Estimated by a model fitted to DFT

At the ML-r2SCAN+rVV10 level, Im-3m Ta(111) on F-43m ZnSe(110) (remark: this method failed a lab check: work of separation) shows an ideal work of separation of 2.3 J m⁻².

According to ML-r2SCAN+rVV10, the ErMg(110) [Pm-3m]/BaWO4(101) [I41/a] interface (remark: this method failed a lab check: work of separation) has an ideal work of separation of 1 J m⁻².